# Surrogate-model predictions for known or invented materials

Task: estimate the ML-r²SCAN result for trigonal InN2Ta (P3m1).
Answer: bulk modulus 153 GPa

Task: estimate the ML-r²SCAN result for orthorhombic CaInIr (Imma).
Answer: bulk modulus 100 GPa

Q: What does ML-r²SCAN give for monoclinic In4NSi9Zn3Zr3 (C2/m)?
A: The bulk modulus is 91 GPa.

Task: estimate the ML-GGA-PBEsol result for trigonal Bi4NiPt3 (P-3m1).
Answer: bulk modulus 117 GPa

Task: estimate the ML-r²SCAN result for tetragonal C2CoFeLu2 (P42/mcm).
Answer: bulk modulus 137 GPa

Task: estimate the ML-r²SCAN result for cubic CrO3 (I23).
Answer: bulk modulus 12 GPa

Task: estimate the ML-r²SCAN result for orthorhombic Al3Rh5 (Cmcm).
Answer: bulk modulus 215 GPa

Q: What does ML-r²SCAN give for tetragonal CNPtTi6Zn (P4mm)?
A: The bulk modulus is 179 GPa.

Task: estimate the ML-r²SCAN result for triclinic AlRhRuTa (P-1).
Answer: bulk modulus 245 GPa

Q: What does ML-r²SCAN+rVV10 give for CsPa2I5 (P-1)?
A: The bulk modulus is 16 GPa.

Q: What does ML-r²SCAN give for rhombohedral Na4NiO6Sn (R-3m)?
A: The bulk modulus is 103 GPa.

Task: estimate the ML-r²SCAN result for orthorhombic AlCo2CuMg2Sr3 (Amm2).
Answer: bulk modulus 38 GPa

Task: estimate the ML-r²SCAN result for ZrO(SeO3) (Pnma).
Answer: bulk modulus 65 GPa

Task: estimate the ML-r²SCAN+rVV10 result for orthorhombic PdTe2Tl2 (Immm).
Answer: bulk modulus 33 GPa

Q: What does ML-r²SCAN give for Sr14Ca2Al3Sn21 (I-4m2)?
A: The bulk modulus is 38 GPa.

Task: estimate the ML-r²SCAN result for orthorhombic MgPtTe2 (Immm).
Answer: bulk modulus 49 GPa

Q: What does ML-r²SCAN give for orthorhombic B8Mo3V3W6 (Amm2)?
A: The bulk modulus is 333 GPa.

Task: estimate the ML-r²SCAN result for triclinic Al4Bi3NNdO11 (P-1).
Answer: bulk modulus 120 GPa

Q: What does ML-LDA give for triclinic C8Sc3Ti6 (P1)?
A: The bulk modulus is 205 GPa.

Task: estimate the ML-r²SCAN result for orthorhombic Bi2MgSr2 (Cmc21).
Answer: bulk modulus 30 GPa

Q: What does ML-r²SCAN give for rhombohedral Al2C3V5 (R-3m)?
A: The bulk modulus is 202 GPa.

Q: What does ML-r²SCAN give for trigonal Ag2Cu3O8Zn (P3)?
A: The bulk modulus is 130 GPa.

Task: estimate the ML-r²SCAN result for tetragonal Co3La2RuSi4 (P-4m2).
Answer: bulk modulus 121 GPa

Q: What does ML-r²SCAN give for tetragonal In3SrZn2 (P4/mmm)?
A: The bulk modulus is 47 GPa.